# Predictions of a model fitted to DFT for materials that may not exist (not calculations)

monoclinic C3Fe2Mn3Ti4 [C2/c] | ML-r2SCAN | cohesive energy: 5.49 eV/atom
monoclinic P4S3Th8 [C2/m] | ML-r2SCAN | cohesive energy: 6.38 eV/atom
cubic GaGePdRh [F-43m] | ML-r2SCAN | cohesive energy: 4.46 eV/atom
CaLuHf2N4 [Imma] | ML-r2SCAN | cohesive energy: 6.71 eV/atom
rhombohedral CrP [R-3m] | ML-r2SCAN | cohesive energy: 3.96 eV/atom
Y2ZrNb2B10 [P-3m1] | ML-r2SCAN | cohesive energy: 6.77 eV/atom
Ca21Hg2PSe3Cl38 [P-1] | ML-r2SCAN+rVV10 | cohesive energy: 4.18 eV/atom
NaCa2AcS4 [I4/mmm] | ML-r2SCAN+rVV10 | cohesive energy: 5.00 eV/atom
monoclinic Hf2P12Sc6Y3Zr [P2/m] | ML-r2SCAN | cohesive energy: 5.67 eV/atom
monoclinic C2NO6 [Cm] | ML-r2SCAN+rVV10 | cohesive energy: 4.87 eV/atom
tetragonal HfW [P4/nmm] | ML-r2SCAN | cohesive energy: 7.22 eV/atom
InGe4 [Cmmm] | ML-r2SCAN | cohesive energy: 3.43 eV/atom
cubic Mn2PPd6 [Fm-3m] | ML-r2SCAN | cohesive energy: 4.32 eV/atom
rhombohedral Bi6GeSeSi2 [R3m] | ML-r2SCAN+rVV10 | cohesive energy: 3.08 eV/atom
orthorhombic IrLa2Sn [Cmcm] | ML-r2SCAN | cohesive energy: 5.40 eV/atom
ZnTaB2 [Fm-3m] | ML-r2SCAN | cohesive energy: 5.67 eV/atom
KCr3O6 [P63/m] | ML-r2SCAN | cohesive energy: 5.02 eV/atom
tetragonal AgB5Ba10N12 [P42/m] | ML-r2SCAN | cohesive energy: 5.08 eV/atom
orthorhombic Ce8Ni7PtRu16 [Pmma] | ML-r2SCAN | cohesive energy: 5.65 eV/atom
Sc3RuGa2 [P4/mmm] | ML-r2SCAN | cohesive energy: 4.73 eV/atom
tetragonal Ca7O2Sb3 [I4/mmm] | ML-r2SCAN | cohesive energy: 4.20 eV/atom
trigonal Ge8HoRu2ScSi4 [P312] | ML-r2SCAN | cohesive energy: 4.70 eV/atom
Y8PtAg2 [C2/m] | ML-r2SCAN | cohesive energy: 4.39 eV/atom
rhombohedral OsSn23V36 [R3] | ML-r2SCAN | cohesive energy: 4.31 eV/atom